Within ML-DFT (r2SCAN), a dilute Sn solute in Zr in P6/mmm is found to have a solution energy relative to the elemental solute of -1.23 eV.
Within an ML model of a dielectric-dependent hybrid with spin–orbit coupling, PbZr0.25Ti0.75O3/Sr0.5Pb0.5ZrO3 on CaSnO3(001) (remark: this method failed a lab check) is found to have a barrier height for electrons going from PbZr₀.₂₅Ti₀.₇₅O₃ to Sr₀.₅Pb₀.₅ZrO₃ of 1.61 eV.
PtCo₄ in C2/m was studied in ML-PBEsol with spin–orbit coupling, where its room-temperature resistivity equals 4.9 μΩ cm.
Within ML-RPBE, the (111) surface plane of Y₂S₂O₇ in Fd3̄m is found to have an energy of oxygen adsorption with the revised Perdew–Burke–Ernzerhof (RPBE) functional of 1.50 eV.
the junction between InAs₁₋ₓSbₓ (x = 0.125) and In₀.₂₅Al₀.₆₈₇₅Ga₀.₀₆₂₅As, strained to InP (110) was studied in ML-HSE06 with spin–orbit coupling (remark: this method failed a lab check), where its barrier height for holes going from InAs₀.₈₇₅Sb₀.₁₂₅ to In₀.₂₅Al₀.₆₈₇₅Ga₀.₀₆₂₅As equals 0.66 eV.
Se and Ba on each other's sites in BiLi₇Ba₇Se₉ in F4̄3m (charge: 0) was studied in ML-DFT (r2SCAN), where its formation energy of a close antisite pair equals 5.72 eV.
Mn₃MgSr₈Ge₈O₄S₂₄ in I4̄ was studied in ML-DFT (r2SCAN), where its formation energy per atom equals -1.48 eV atom⁻¹.
O migration by the vacancy mechanism in BiBO3 in Cc (charge: -2, path: the easiest) was studied in ML-r²SCAN on a learned potential's paths, where its diffusion barrier equals 0.52 eV.
Within ML-hybrid DFT (HSE06), lanthanum on the rubidium site (La_Rb) in ZrMgRb₂O₄ in I4̄ (remark: further charges may be stable) is found to have a transition level ε(+/0) measured from the VBM of 4.99 eV.
Pnnm Pd2B(110) on R-3m LaSb5O12(10-14) was studied in ML-r²SCAN+rVV10 with HSE06 band edges (remark: this method failed a lab check), where its barrier height Φ_Bn equals 1.79 eV.
Platinum interstitial migration in Pt₂Ge in I4/mmm (path: the easiest) was studied in ML-r²SCAN on a learned potential's paths, where its diffusion barrier equals 0.96 eV.
TaYbO₄ in I4₁md was studied in ML-hybrid DFT (HSE06), where its static dielectric constant ε_0 equals 32.0.